Machine-learning estimates, not calculations

Crystal  Symmetry  Case  Theory  Result
bixbyite In2O3  Ia-3  Ga on O's site next to Y on In's site  estimated HSE06  binding energy of the complex ((Ga_O–Y_In)′ formed from Ga_O′ + Y_In×, energy released on pairing) -0.16 eV
AlN  -  scandium–aluminum complex (Sc_Al–Al_i)  ML-estimated HSE06  binding energy of the complex (neutral defects, energy released on pairing) 0.86 eV
monoclinic ZrO2  P21/c  Hf on Zr's site next to interstitial Co  ML-HSE06  binding energy of the complex ((Hf_Zr–Co_i)′ formed from Hf_Zr× + Co_i′, energy released on pairing) 0.11 eV
Ge  -  manganese–sodium complex (Mn_i–Na_i)  ML-estimated HSE06  binding energy of the complex ((Mn_i–Na_i)•• formed from Mn_i• + Na_i•, energy released on pairing) 0.06 eV
α-quartz SiO2  P3221  Y on Si's site next to a vacancy of O  ML-HSE06  binding energy of the complex ((Y_Si–V_O)• formed from Y_Si′ + V_O••, energy released on pairing) 4.91 eV
Si  -  gold–nickel complex (Au_Si–Ni_i)  ML-HSE06  binding energy of the complex ((Au_Si–Ni_i)′ formed from Au_Si′ + Ni_i×, energy released on pairing) 0.71 eV
zinc-blende GaAs  F-43m  Fe on Ga's site next to N on As's site  estimated HSE06  binding energy of the complex (Fermi level at the valence band maximum, energy released on pairing) 0.24 eV
4H-CSi  P63mc, no. 186  chlorine–tin complex (Cl_C–Sn_C)  surrogate HSE06  binding energy of the complex ((Cl_C–Sn_C)••• formed from Cl_C••• + Sn_C×, energy released on pairing) 0.1 eV